HgCu7GaTa8 in No. 139
functional: ML-r²SCAN
bare plasma frequency ωpl: 4.15 eV

AgLiCl2 in No. 166
functional: ML-rev-vdW-DF2
estimated bandgap: 2.65 eV